Surrogate-model predictions

* gallium nitride, W_Ga–Si_Ga center: ML-estimated DFT-HSE06 binding energy E_b (energy released on pairing) for Si_Ga^• + W_Ga^• ⇌ (Si_Ga–W_Ga)^•• -0.37 eV
* HfO2 (space group Pca21), Sc on Hf's site next to interstitial F: ML-predicted DFT-HSE06 binding energy E_b (energy released on pairing) for Sc_Hf′ + F_i^× ⇌ (Sc_Hf–F_i)′ 0.24 eV
* monoclinic zirconia, Sn_Zr–Cl_O center: surrogate DFT-HSE06 (remark: shallow levels aren't counted) (3+/+) charge transition level above the VBM 0.43 eV
* hafnon (hafnium silicate), N_O–Ge_Hf center: ML-DFT-HSE06 binding energy E_b (energy released on pairing) for Ge_Hf′′ + N_O′ ⇌ (Ge_Hf–N_O)′′′ -0.62 eV
* silicon, Cl_i diffusion, singly negative: estimated DFT-r2SCAN migration barrier 1.14 eV
* β-Si3N4 (space group P63/m), C on N's site next to Zr on Si's site: ML-estimated DFT-HSE06 (remark: shallow levels aren't counted) (0/-) charge transition level above the VBM 1.87 eV
* boron arsenide (space group #216), diffusion of boron-site copper via boron vacancies, zinc-blende, singly positive: ML-DFT-r2SCAN migration barrier 2.95 eV
* β-gallium oxide (space group #12), Cu_i–S_O center: surrogate DFT-HSE06 (remark: shallow levels aren't counted) (6+/4+) charge transition level above the VBM 0.72 eV